Machine-learning estimates, not calculations

{"compound": "bcc Nb(110) on top of vacancy-ordered double perovskite Cs2ZrCl6(100)", "method": "ML-predicted r2SCAN+rVV10", "remark": "this method failed a lab check: work of separation", "work of separation [J/m²]": 0.32}
{"compound": "rhombohedral SmSI(0001) on top of cubic C(111)", "method": "ML-predicted r2SCAN+rVV10", "work of separation [J/m²]": 0.51}
{"compound": "tetragonal TiH2(112) on top of antifluorite K2S(111)", "method": "ML-predicted r2SCAN+rVV10", "remark": "this method failed a lab check: work of separation", "work of separation [J/m²]": 0.65}
{"compound": "tetragonal TaP(103) on top of hexagonal VP(10-10)", "method": "ML-predicted r2SCAN+rVV10", "work of separation [J/m²]": 1.82}
{"compound": "Cu(001) deposited on Fe2P-structured Pd2Si(0001)", "method": "ML-predicted r2SCAN+rVV10", "remark": "this method has passed no lab check, and failed one on pairs that react", "work of separation [J/m²]": 2.85}
{"compound": "Im-3m Mo(100) on I-4 ZnIn2Se4(100)", "method": "ML-predicted r2SCAN+rVV10", "remark": "this method failed a lab check: work of separation", "work of separation [J/m²]": 2.1}
{"compound": "orthorhombic MoP2(111) on top of fcc Ac(110)", "method": "ML-predicted r2SCAN+rVV10", "work of separation [J/m²]": 2.33}
{"compound": "trigonal MgCl2(0001) on top of chalcopyrite CuAlTe2(001)", "method": "ML-predicted r2SCAN+rVV10", "work of separation [J/m²]": 0.11}